{"compound": "Ba2OTe(001)/Y2SiO5(10-1) stack", "method": "ML-r2SCAN+rVV10", "remark": "this method failed a lab check", "work of separation [J/m²]": 0.63}